Machine-learning estimates, not calculations

R-3m KSmS2(10-14) on I4/mmm Nd2O2Te(103) by ML-estimated r²SCAN+rVV10 => work per unit area to separate the interface into two free surfaces 0.9 J m⁻²
Ti2N (210) grown on CaCN2 (01-12) by ML-estimated r²SCAN+rVV10 (remark: this method failed a lab check: work of separation) => work per unit area to separate the interface into two free surfaces 1.2 J m⁻²
TaGe2 (0001) grown on Mo5Si3 (110) by ML-estimated r²SCAN+rVV10 => work per unit area to separate the interface into two free surfaces 3.9 J m⁻²
Pb (001)/polar orthorhombic hafnia-type ZrO2 (210) interface by ML-estimated r²SCAN+rVV10 (remark: this method failed a lab check: a work of adhesion's change between two substrates) => reversible work per unit area to separate the interface into two free surfaces 0.5 J m⁻²
InS (010) grown on MgTe (10-10) by ML-estimated r²SCAN+rVV10 => work per unit area to separate the interface into two free surfaces 0.6 J m⁻²
Tl(0001) on Sr-ended SrZrO3(010) (orthorhombic perovskite structure) by ML-estimated r²SCAN+rVV10 (remark: this method failed a lab check: a work of adhesion's change between two substrates) => reversible work per unit area to separate the interface into two free surfaces 0.6 J m⁻²
Pt2Si (100) grown on HfGe2 (010) by ML-estimated r²SCAN+rVV10 => work per unit area to separate the interface into two free surfaces 2.9 J m⁻²
Sn (100)/MgF2 (110) interface by ML-estimated r²SCAN+rVV10 (remark: this method failed a lab check: a work of adhesion's change between two substrates) => reversible work per unit area to separate the interface into two free surfaces 0.3 J m⁻²